Rough figures, taken from calculations and perturbed at random.

Density functional theory with approximate r²SCAN+rVV10 with HSE06 band edges puts the conduction offset (film less substrate) for the orthorhombic YF3(111)/tetragonal SnO2(100) interface at about 6.04 eV.
The approximate r²SCAN+rVV10 with HSE06 band edges data give the conduction offset (film less substrate) for F-43m AlP(110) on Pnnm OsAs2(010) as 0.67 eV.
Turning to the rhombohedral GeSb2Te4(0001)/rhombohedral B(10-11) interface, the approximate r²SCAN+rVV10 with HSE06 band edges conduction offset (film less substrate) amounts to about -2.2 eV.
System: P31c Ge3N4(10-10) on P4/nmm LaOF(100); functional: approximate r²SCAN+rVV10 with HSE06 band edges; conduction offset (film less substrate): -1.52 eV.
The approximate r²SCAN+rVV10 with HSE06 band edges data give the conduction offset (film less substrate) for the cubic BeSe(110)/eulytite-type Bi4Ge3O12(110) interface as about -0.31 eV.
Modelling P-4m2 CdZnTe2(100) [zincblende (110)] on Pm-3m CsPbF3(100) with approximate r²SCAN+rVV10 with HSE06 band edges, one finds that the conduction offset (film less substrate) is about -1.95 eV.
Evaluating the conduction offset (film less substrate) for the tetragonal CuAlSe2(101)/hexagonal MoS2(0001) interface with approximate r²SCAN+rVV10 with HSE06 band edges gives about 1.0 eV.
For the conduction offset (film less substrate) of the hexagonal ZnO(10-10)/orthorhombic Zn2SnO4(101) [spinel (111)] interface, approximate r²SCAN+rVV10 with HSE06 band edges yields 0.66 eV.
Property: conduction offset (film less substrate); system: the zinc-blende BeTe(100)/orthorhombic SrBi2Ta2O9(100) interface; approximate r²SCAN+rVV10 with HSE06 band edges value: 1.15 eV.
As for P63mc InN(11-20) on Fd-3m ZnGa2O4(100), the conduction offset (film less substrate) with approximate r²SCAN+rVV10 with HSE06 band edges comes out at -2.24 eV.
The approximate r²SCAN+rVV10 with HSE06 band edges functional places the conduction offset (film less substrate) for P63mc ZnS(10-10) [4H polytype] on P4mm PbTiO3(100) at 0.9 eV.
